## Bi₈NbSb₇O₃₂ (No. 2)
ML-r2SCAN + spin-orbit coupling results
conduction-band spin splitting Δ_c: 0 meV

## Cs₂KPdF₆ (No. 139)
ML-r2SCAN + spin-orbit coupling results
conduction-band spin splitting Δ_c: 0 meV

## CsGe₂N₃ (No. 161)
ML-r2SCAN + spin-orbit coupling results
conduction-band spin splitting Δ_c: 0 meV

## CsLaGeTe₃ (No. 11)
ML-r2SCAN + spin-orbit coupling results
conduction-band spin splitting Δ_c: 0 meV